# Properties predicted by machine learning for real and hypothetical materials

Within ML-RPBE, a (010) slab of La2Ni2Li (Cmmm) is found to have an adsorption energy of CO by RPBE of -1.53 eV.

A (001) slab of Hf2Fe2Si2C (C2/m) was studied in an ML model of the study of adsorption in HSE06+D4 (starting from r²SCAN's structures), where its adsorption energy of C by HSE06+D4 equals 1.90 eV.

A (0001) slab of Pd3S4 (R-3m) was studied in ML-BEEF-vdW, on RPBE's structures, where its adsorption energy of OH by BEEF-vdW equals 0.78 eV.

Within ML-RPBE, the (103) surface of UCo4H4 (P42/nmc) is found to have an adsorption energy of HCOO by RPBE of -1.96 eV.

Within ML-r²SCAN, a (110) slab of Mg2TcAg (P4/mmm) is found to have an adsorption energy of H by r2SCAN of -0.80 eV.

The (110) surface of CuAg6Au5 (Immm) was studied in an ML model of the study of adsorption in HSE06+D4 (starting from r²SCAN's structures), where its adsorption energy of Cl by HSE06+D4 equals -0.83 eV.

A (001) slab of TaNiGe2 (P4/nmm) was studied in ML-RPBE, where its adsorption energy of H by RPBE equals -0.21 eV.

The (10-1) surface of N3S4O2Br (P21/c) was studied in ML-r²SCAN, where its adsorption energy of COOH by r2SCAN equals -0.17 eV.

A (121) slab of Pd5Ag4Sn (P4/m) was studied in ML-r²SCAN, where its adsorption energy of OOH by r2SCAN equals 3.75 eV.

A (110) slab of Ti2NbZnN (P4/mmm) was studied in ML-RPBE, where its adsorption energy of O by RPBE equals -2.56 eV.

Within an ML model of the study of adsorption in HSE06+D4 (starting from r²SCAN's structures), a (201) slab of cesium orthoborate (Cs3BO3) (Pbam) is found to have an adsorption energy of OH by HSE06+D4 of 0.41 eV.

The (21-1) surface of Ba3AsS (P21/m) was studied in an ML model of the study of adsorption in HSE06 (starting from r²SCAN's structures), where its adsorption energy of H by HSE06 equals -0.67 eV.